cubic ordered Ta0.875Nb0.125Te (Fm-3m, No. 225) was studied in ML-r2SCAN, quasi-harmonic to first order, where its r2SCAN-calculated average linear thermal expansivity at T = 300 K equals 10.0 ppm/°C.

The F_S defect in orthorhombic SnCdAg2S4 (Pmn2_1, No. 31) (in the growth that favours it most) was studied in ML-r2SCAN with HSE06 band edges (remark: further charges may be stable), where its E_form (E_F at midgap) equals 0.99 eV.